Estimates, from a fitted model

# ML-estimated compression modulus [gigapascals]
Rb4Co3Sb14S26, 26.0
Nd2NiHf2Se2O14, 106
MoSeSi, 135
Mg2CaCd3O6, 134
Lu2Ru2O7, 207
Pr3SnN0.45Br0.45O0.05, 63
AlInO3, 210
Eu0.5Y0.5O1.4H0.2 (#225), 113
NbNi3C, 219
Ba3Ir2O7, 122
LuCd6, 63
K2Cd(CO3)2, 52
Sn0.83Ge1.17O4 (#136), 230
V5Au3, 174
Ag0.1Cu0.9GaTe2, 48.9
H2I, 6.2
CrRhGa, 173
Hg4Pd, 54
Hg10(AsO4)6(OH)2, 71
La10S14O (#142), 76
MnI (#216), 22.2
Fe5Ga6, 135
La5Zn2In3Ni12, 91
Na3Er2Ge4C4N9, 72
Sm2Ge2O7, 139
Fe0.8Ru0.2, 173
CeB12, 222
ZnGeO3, 195
Sn0.75Sb0.25, 47.6
La0.75Y0.25CrSb3, 80
PrN2, 133
BaN, 32.2